# Machine-learning estimates for known or invented materials

| Formula | Space group | Case | Method | Remark | Result |
|---|---|---|---|---|---|
| CaSi4O9 | P21 | Si interstitial, in the growth limit that most favours this defect | ML-r²SCAN with HSE06 band edges | further charges may be stable | defect formation energy at mid-gap 3.34 eV |
| Sb2S3 (diantimony trisulfide) | P-1 | Cl at an interstitial site, in the growth limit that most favours this defect | ML-r²SCAN+rVV10 with HSE06 band edges | further charges may be stable | defect formation energy at mid-gap 1.04 eV |
| CaS | Fm-3m | Mn on Ca's site, in the growth that favours it most | ML-r²SCAN with HSE06 band edges | further charges may be stable | defect formation energy at mid-gap 0.35 eV |
| RaTeO4 | Pbcn | Ra interstitial, in the growth limit that most favours this defect | ML-r²SCAN with HSE06 band edges | further charges may be stable | defect formation energy at mid-gap 2.28 eV |
| Ba3Y2O6 | I4/mmm | interstitial Cl | an ML model of the study of a defect (r²SCAN, against HSE06's band edges) | further charges may be stable | defect formation energy at mid-gap under the most favorable growth conditions 1.29 eV |
| MgHf2O5 | Cmcm | Sb substitutional on Mg, in the growth limit that most favours this defect | ML-r²SCAN with HSE06 band edges | further charges may be stable | defect formation energy at mid-gap 0.62 eV |
| AlAs (aluminium arsenide) | F-43m | Ti substitutional on Al, in the growth limit that most favours this defect | ML-r²SCAN with HSE06 band edges | further charges may be stable | defect formation energy at mid-gap 1.68 eV |
| Al11O15N | P1 | Al vacancy, in the growth limit that most favours this defect | ML-r²SCAN with HSE06 band edges | further charges may be stable | defect formation energy at mid-gap 4.62 eV |
| Pb4ZrGe3O12 | I4mm | Ga substitutional on Ge, in the growth limit that most favours this defect | ML-r²SCAN with HSE06 band edges | further charges may be stable | defect formation energy at mid-gap -0.12 eV |
| Ca3SiO5 (C3S) | P63mc | Ag at an interstitial site | an ML model of the study of a defect (r²SCAN, against HSE06's band edges) | further charges may be stable | defect formation energy at mid-gap under the most favorable growth conditions 3.32 eV |
| CaHf2Se5 | Imma | N on Se's site, in the growth that favours it most | ML-r²SCAN with HSE06 band edges | further charges may be stable | defect formation energy at mid-gap 1.11 eV |
| LuY3O6 | C2 | Mg substitutional on Lu, in the growth limit that most favours this defect | ML-r²SCAN with HSE06 band edges | further charges may be stable | defect formation energy at mid-gap 0.43 eV |
| ordered In0.75Al0.25Sb | P-43m | Pt substitutional on In, in the growth limit that most favours this defect | ML-r²SCAN+rVV10 with HSE06 band edges | further charges may be stable | defect formation energy at mid-gap 2.80 eV |
| Na4Ag2BiP | Amm2 | C substitutional on P, in the growth limit that most favours this defect | ML-r²SCAN+rVV10 with HSE06 band edges | further charges may be stable | defect formation energy at mid-gap 3.74 eV |
| Rb2PbP2O7 | C2/c | O vacancy, in the growth limit that most favours this defect | ML-r²SCAN with HSE06 band edges | further charges may be stable | defect formation energy at mid-gap 1.12 eV |
| Pb2MgUO6 | P21/c | H at an interstitial site | an ML model of the study of a defect (r²SCAN, against HSE06's band edges) | further charges may be stable | defect formation energy at mid-gap under the most favorable growth conditions 0.51 eV |
| LiInSb4 | F222 | Sb on Li's site, in the growth that favours it most | ML-r²SCAN+rVV10 with HSE06 band edges | further charges may be stable | defect formation energy at mid-gap 0.86 eV |
| Cu2S | P43212 | interstitial F, in the growth that favours it most | ML-r²SCAN with HSE06 band edges | further charges may be stable | defect formation energy at mid-gap 1.23 eV |
| Ca5MgTe6 | C2/m | Zn substitutional on Mg, in the growth limit that most favours this defect | ML-r²SCAN+rVV10 with HSE06 band edges | further charges may be stable | defect formation energy at mid-gap 0.54 eV |
| Sr5Be6Zn4N10 | P1 | Sr vacancy, in the growth limit that most favours this defect | ML-r²SCAN with HSE06 band edges | further charges may be stable | defect formation energy at mid-gap 2.31 eV |
| Ba2SrAs4 | Fdd2 | Sn on As's site, in the growth that favours it most | ML-r²SCAN+rVV10 with HSE06 band edges | further charges may be stable | defect formation energy at mid-gap 1.29 eV |
| Si3N4 (trisilicon tetranitride) | P31c | O substitutional on N, in the growth limit that most favours this defect | ML-r²SCAN with HSE06 band edges | further charges may be stable | defect formation energy at mid-gap 1.64 eV |
| AlBO3 | C2/m | Ir on B's site | an ML model of the study of a defect (r²SCAN, against HSE06's band edges) | further charges may be stable | defect formation energy at mid-gap under the most favorable growth conditions 3.39 eV |
| Fe2O3 | I212121 | Sb on Fe's site | an ML model of the study of a defect (r²SCAN, against HSE06's band edges, with one trapped carrier's self-interaction removed) | further charges may be stable | defect formation energy at mid-gap under the most favorable growth conditions 1.11 eV |
| SrMgF4 (strontium magnesium tetrafluoride) | P21/c | Sr interstitial, in the growth limit that most favours this defect | ML-r²SCAN with HSE06 band edges | further charges may be stable | defect formation energy at mid-gap -1.11 eV |
| ordered Sc0.125Al0.875N | Cm | Mn substitutional on Sc, in the growth limit that most favours this defect | ML-r²SCAN with HSE06 band edges | further charges may be stable | defect formation energy at mid-gap -0.16 eV |
| Zn2GeSiP4 | I-4 | Zn on Ge's site, in the growth that favours it most | ML-r²SCAN with HSE06 band edges | further charges may be stable | defect formation energy at mid-gap 0.59 eV |
| Ag2In2TeSe3 | C2 | N on Se's site, in the growth that favours it most | ML-r²SCAN+rVV10 with HSE06 band edges | further charges may be stable | defect formation energy at mid-gap 3.28 eV |
| Cu2InAlS4 | I-4 | Sn substitutional on In, in the growth limit that most favours this defect | ML-r²SCAN with HSE06 band edges | further charges may be stable | defect formation energy at mid-gap 0.59 eV |
| Li2CaSiS4 | I-42m | P substitutional on S, in the growth limit that most favours this defect | ML-r²SCAN with HSE06 band edges | further charges may be stable | defect formation energy at mid-gap 1.54 eV |
| Ca2ZnWO6 | C2/m | Zn on W's site, in the growth that favours it most | ML-r²SCAN with HSE06 band edges | further charges may be stable | defect formation energy at mid-gap 3.13 eV |
| Ba2PoOF6 | Cc | Ba vacancy, in the growth limit that most favours this defect | ML-r²SCAN with HSE06 band edges | further charges may be stable | defect formation energy at mid-gap 0.57 eV |